Machine-learning estimates, not calculations

surrogate HSE gives a defect pair of a copper interstitial defect and an oxygen vacancy in monoclinic HfO2 (P2_1/c) (remark: shallow levels aren't counted) a (-1/-2) double acceptor level below the conduction band of 0.3 eV. surrogate HSE predicts that a defect pair of a lithium interstitial defect and a substitutional silicon dopant in cubic diamond (C) has a pairing energy for Si_C[0] + Li_i[-1] → (Si_C–Li_i)[-1] (positive if bound) of 1.14 eV. ML-predicted HSE gives a defect pair of tungsten substituting for hafnium and copper substituting for zirconium in monoclinic ZrHfO4 (Pc) (chemically ordered alloy) (remark: shallow levels aren't counted) a (-4/-5) transition level above the valence band of 5.3 eV. estimated r²SCAN predicts that P_i migration in 3C-SiC (F-43m) (q = -1) has a migration barrier of 1.58 eV. ML-estimated HSE predicts that a defect pair of a fluorine interstitial defect and sodium substituting for cadmium in zincblende CdTe (F-43m) has a pairing energy for Fermi level at the valence band maximum (positive if bound) of 0.68 eV. surrogate HSE gives a defect pair of yttrium substituting for aluminum and beryllium substituting for aluminum in α-Al2O3 (R-3c) a pairing energy for neutral pair from neutral constituents (positive if bound) of 0.51 eV. ML-HSE gives a defect pair of silicon substituting for boron and sodium substituting for boron in zincblende BN a pairing energy for Na_B[0] + Si_B[+1] → (Na_B–Si_B)[+1] (positive if bound) of 0.62 eV. ML-predicted HSE predicts that a defect pair of magnesium substituting for tin and hafnium substituting for tin in rutile SnO2 (P4_2/mnm) has a pairing energy for Hf_Sn[0] + Mg_Sn[+1] → (Hf_Sn–Mg_Sn)[+1] (positive if bound) of 0.57 eV. surrogate HSE gives P on Si's site next to Ta on Hf's site in HfSiO4 (I41/amd) a pairing energy for P_Si[+1] + Ta_Hf[-1] → (P_Si–Ta_Hf)[0] (positive if bound) of 0.79 eV. estimated HSE gives a defect pair of a lithium interstitial defect and an oxygen vacancy in alpha-BeO (remark: shallow levels aren't counted) a (-1/-3) transition level above the valence band of 8.1 eV. ML-predicted HSE gives vacancy-mediated iodine diffusion on the silicon sublattice in diamond-cubic Si (Fd-3m) (q = -1) a migration barrier of 1.9 eV. ML-predicted HSE predicts that a defect pair of a substitutional platinum dopant and a substitutional bismuth dopant in diamond-cubic Ge (Fd-3m) (remark: shallow levels aren't counted) has a (+1/0) donor level above the valence band of 0.2 eV. ML-predicted HSE gives Ti_i migration in wurtzite GaN (P6_3mc) (q = +4) a migration barrier of 1.89 eV. ML-predicted HSE gives a defect pair of an indium vacancy and yttrium substituting for indium in bixbyite In2O3 (Ia-3) a pairing energy for Y_In[0] + V_In[+1] → (Y_In–V_In)[+1] (positive if bound) of 0.35 eV. ML-predicted HSE predicts that Ca on Si's site next to Mg on Si's site in alpha-quartz SiO2 (P3221) has a pairing energy for Ca_Si[0] + Mg_Si[-1] → (Ca_Si–Mg_Si)[-1] (positive if bound) of 3.08 eV. ML-HSE predicts that a defect pair of zinc substituting for germanium and arsenic substituting for germanium in tetragonal GeO2 has a pairing energy for As_Ge[+1] + Zn_Ge[-2] → (As_Ge–Zn_Ge)[-1] (positive if bound) of 1.05 eV.